Output of a DFT surrogate for possibly hypothetical materials (not simulated directly)

Compound  Space group  Case  Functional  Remark  Defect's formation energy in mid-gap, under the growth that favours it [eV]
Cu2ZnSiTe3S  Cm  point defect Al_Zn  an ML model of the study of a defect (r2SCAN, against HSE06's band edges)  further charges may be stable  1.08